compound & space group & functional & maximum harvesting FOM (e_31,f)²/(ε_0ε_r) [GPa] \\
\hline
C4MnSn2S7 & C2 & ML-r2SCAN and PBEsol+U & 0.51 \\
CaAl2SiO3N2 & P2_12_12_1 & ML-r²SCAN & 1.36 \\
LiSr4(BO3)3 & Ama2 & ML-r²SCAN & 1.73 \\
CoAcCrMoO6 & Pc & ML-r2SCAN+U and HSE06 & 0.68 \\
NiMn2SnO6 & P1 & ML-r2SCAN+U and HSE06 & 3.54 \\
BaTaNbS6 & P3 & ML-r²SCAN & 0.72 \\
Ag2CdSiTe2S2 & C2 & ML-r²SCAN & 1.05 \\
GeP2 & P4_32_12 & ML-r²SCAN & 0.17 \\